# Values estimated by a neural network (not simulated directly)

compound & method & remark & n-type Schottky barrier [eV] \\
\hline
ScPd contact on ZnO (0001̄) & ML-r2SCAN with HSE06 band edges & this method failed a lab check & -0.04 \\